Source of all values: a machine-learned model estimating the named method's output, not calculations or measurements. Some random noise has been added.

When a single Pt interstitial with the Sc interstitial as its nearest neighbour in zircon, ZrSiO4 is treated with estimated HSE06, the pair binding strength (energy by which the neutral pair lies below its separate neutral constituents) is 2.0 eV.
At the estimated r2SCAN level, the segregation energy (dopant energy at the best interface site minus that inside the semiconductor) for the YZn (relaxed from COD 1541248)/Si(110) interface with an extra Au atom between lattice sites (remark: an idealized interface) is -2.7 eV.
The predicted neutral complex binding energy for a vacancy on the P sublattice immediately neighbouring a single Na atom replacing Ga in zinc-blende GaP, using estimated HSE06, is about 3.65 eV.
Entry for Se substituting for O with Au occupying one Sc site as its nearest neighbour in bixbyite Sc2O3: estimated HSE06 neutral complex binding energy = 1.8 eV.
